The (001) face of orthorhombic Ra3GaN3 (Cmce, #64) (from the bulk band edges) was studied in ML-r2SCAN, where its VBM depth below vacuum equals 1.85 eV.